Neural-network predictions for materials that may not exist (not calculations).

Calculations on a film of Zr₂Ni(211) on MgCN₂(011̄2) with ML-r²SCAN+rVV10 with HSE06 band edges (remark: this method failed a lab check) yield an electron injection barrier of 1.76 eV.
Calculations on a β-(AlₓGa₁₋ₓ)₂O₃ (x = 0.125)/β-LuₓIn₁₋ₓGaO₃ (x = 0.5) heterostructure on β-Al₀.₇₅Ga₁.₂₅O₃(001) with an ML model of a dielectric-dependent hybrid + spin-orbit coupling (remark: this method failed a lab check) yield a conduction-band offset (β-Lu₀.₅In₀.₅GaO₃ minus β-Al₀.₂₅Ga₁.₇₅O₃) of -0.29 eV.
With ML-DFT (r2SCAN), we obtain for MgSrNa₂Si₆As₄ [Pmc2₁, orthorhombic] an estimated bandgap of 0.96 eV.
Calculations on ZrTh₇N₈H₈ [F4̄3m, cubic] with ML-DFT (r2SCAN) yield a B_0 of 140 GPa.
With ML-DFT (r2SCAN), we obtain for Sc₃B₂Pt [P4/mmm, tetragonal] a B_0 of 132 GPa.
With ML-DFT (r2SCAN), we obtain for a (0 0 1) slab of Bi₂Sr₄O [I4/mmm, tetragonal] a γ_surf of 0.40 J m-2.
Calculations on Rb₂Se₂ [P6̄2m, hexagonal] with ML-r²SCAN and r²SCAN+rVV10 yield an optical dielectric constant of 3.28.
With ML-DFT (r2SCAN), we obtain for Ta on AlGaSb2(110) an areal energy density of the interface of 0.78 J m-2.